{"formula": "Cs6PtS10Y4(001) surface", "sg": "#12", "xc": "ML-r²SCAN", "VBM depth below vacuum [eV]": 1.6}
{"formula": "GaAs/GaAs0.5P0.5 on InP(110)", "xc": "ML-HSE06 + SOC", "remark": "this method failed a lab check", "valence-band offset (GaAs minus GaAs0.5P0.5) [eV]": 0.1}
{"formula": "Cu2CdSnS4 (103) [I-42m]/ZrO2 (210) [Pca2_1] interface", "xc": "ML-r2SCAN+rVV10", "remark": "this method failed a lab check", "ideal work of separation [J m-2]": 1.0}
{"formula": "Mg2As2O7", "sg": "P-1", "xc": "ML-r²SCAN", "formation energy [eV atom⁻¹]": -2.0}
{"formula": "CoPd8", "sg": "I4/mmm", "case": "(114) surface", "xc": "ML-r²SCAN", "r²SCAN adsorption energy of C [eV]": 2.1}
{"formula": "NiSb2 (101) [Pnnm]/AlN (10-10) [P6_3mc] interface, coincidence cell 2", "xc": "ML-r2SCAN+rVV10 with HSE06 band edges", "remark": "this method failed a lab check", "n-type Schottky barrier [eV]": 2.9}
{"formula": "O4Si3", "sg": "#2", "case": "interchange of one O atom and one Si atom, charge: 0", "xc": "ML-r²SCAN", "defect formation energy E_form of a closely spaced antisite pair [eV]": 8.0}
{"formula": "Ga3Te(10-10) surface", "sg": "#194", "xc": "ML-r²SCAN", "work function φ [eV]": 4.2}